# Machine-learning estimates for materials that may not exist (not simulated directly)

Calculations on La2O2(O2) in Amm2 with ML-r²SCAN yield a mean linear thermal expansion at 300 K of 9.0 ppm/K.
Calculations on Sn12Ti5Zr5 in P4_2/m, No. 84 with ML-r2SCAN, quasi-harmonic to first order yield a mean linear thermal expansion at 300 K by r2SCAN of 11.6 10⁻⁶/K.